Neural-network predictions.

LiBe4P3 (I4mm) by ML-r²SCAN → electronic permittivity by r2SCAN 9
RbNaCaI3Cl (Pnma) by ML-r²SCAN → formation energy -1.9 eV/atom
BiY3Sb2Se9 (P2/m, monoclinic), Vac_Se[0] center, Se-rich by ML-r2SCAN+rVV10 → formation energy 2.1 eV
non-crystalline lanthanum zirconium oxynitride (La0.67Zr0.33O0.588N0.718) by ML-r2SCAN with HSE06's shift (remark: a learned potential made the glass; this method failed a lab check) → predicted Tauc gap 2.8 eV
SrSc2Te4 (C2), Te vacancy by ML-DD-RSH-CAM (remark: further charges may be stable) → transition level above valence band (+1/0) 1.2 eV
Cd8Zn15SrTe8S16(010) surface (P1, triclinic) by ML-r²SCAN → surface energy 0.4 J/m2
Cu(111) on TiO2(110) (rutile structure) by ML-r2SCAN+rVV10 with HSE06 band edges → electron barrier 0.5 eV
Na2HgO2 (001) [I4/mmm]/BaO (100) [Fm-3m] by ML-r2SCAN+rVV10 with HSE06 band edges → valence offset (film less substrate) -0.8 eV
Sr5Ge3/4H-SiC (0001) contact by ML-r2SCAN with HSE06 band edges (remark: this method failed a lab check) → electron barrier 1.0 eV
Na2Pb3Cl8 (C2/m) by ML-r2SCAN+rVV10 → shear modulus 6 GPa
Ga2In2ZnSr2S9(1-10) surface (P1, triclinic) by ML-r²SCAN → ionization energy 5.9 eV
amorphous Ge16Sb14As7Se63 by ML-r²SCAN (remark: a learned potential made the glass) → static dielectric constant 12
Ni(111) on NaCl(110) (rock salt structure) by ML-r2SCAN+rVV10 with HSE06 band edges → electron barrier 2.5 eV
Ru/c-BN (110) contact by ML-r²SCAN → interface energy 4.4 J/m²
junction between CdSe and Al0.5Ga0.5As0.125Sb0.875 on a (001) InP substrate by ML-HSE06 + spin-orbit coupling (remark: this method failed a lab check) → hole barrier from the first layer into the second -1.3 eV
Zn3Se2Cl2 (P-4m2, tetragonal) by ML-r²SCAN → electronic permittivity by r2SCAN 4.5
SnPdScLi (F-43m, cubic) by ML-r²SCAN → hole mass 0.3 m_e
Al5Cd3BiTe9 (P1, triclinic) by ML-r²SCAN → bulk modulus 33 GPa
Na2YPuO6 (R3), at 300 K by ML-r2SCAN+U → isotopically pure lattice thermal conductivity 3 W/(m K)
Sc (10-10)/single-layer antimonene contact by ML-r2SCAN+rVV10 with HSE06 band edges (remark: this method failed a lab check) → electron barrier 1.3 eV
Ag2CdIn2S5 (C2221) by ML-r²SCAN → static dielectric constant 10
C12H16N4O6S (P2_1, monoclinic) by ML-r2SCAN+rVV10 → mean electron effective mass 9 m_e
Co8SbAs2(51-1) surface (C2/m, monoclinic) by an ML model of the study of adsorption in HSE06 (starting from r2SCAN's structures) → adsorption energy of S by HSE06 -1.7 eV
Cu4Co3 (R-3m, rhombohedral) by ML-r²SCAN → shear modulus 74 GPa